We used a machine-learned model to estimate what the named method would give for every value below; these are not calculations or measurements. Some random noise has been added.

The predicted total binding energy (fully separated minus clustered, neutral charge states throughout) for a vacancy with one In and two Al on neighbouring lattice sites in silicon, using ML-estimated HSE06, is about 4.1 eV.
This section concerns Tl(0001) in contact with rock salt-type ZrC(001) across an interface containing 7.4e14 O atoms per square centimetre (remark: this method has passed no lab check, and failed one on pairs that react), whose relaxed work of adhesion in ML-estimated r2SCAN+rVV10 is 0.8 J/m2.
The ML-estimated r2SCAN+rVV10 value of the relaxed interfacial work of separation for a film of Ta(110) on rock salt-type MgO(110) with 9.2 atoms of B per square nanometre at the interface (remark: this method failed a lab check: a work of adhesion's change between two substrates) is 2.6 J/m².
Estimated binding energy (neutral pair relative to its separate neutral parts, positive if bound) for interstitial Mn adjacent to one Na atom in an interstitial position in SnO2 (ML-estimated HSE06): about 0.4 eV.
Going by ML-estimated r2SCAN, the dopant segregation energy (best interface site relative to the semiconductor interior, negative if the interface is preferred) for Te at a site normally held by Si at the interface of In (body-centred tetragonal) on SiGe(001) (remark: an idealized interface) should be -1.59 eV.
If ML-estimated HSE06 is used for interstitial Zr with an interstitial Ag atom as its nearest neighbour in SiGe, ordered as zinc blende (the real alloy is random), the resulting defect-pair binding energy (all species neutral, positive for attraction) is 0.81 eV.
The relaxed work of separation that ML-estimated r2SCAN+rVV10 assigns to the Au(111)/NbN(001) (rock salt structure) stack with 3.8 atoms of Cl per square nanometre between the layers (remark: this method has passed no lab check, and failed one on pairs that react) is 0.3 J/m2.
Here the defect-pair binding energy for the nearest-neighbour configuration of Pd at an interstitial site and O on a host lattice site in silicon (remark: all defects neutral) is given by ML-estimated HSE06 as 2.02 eV.
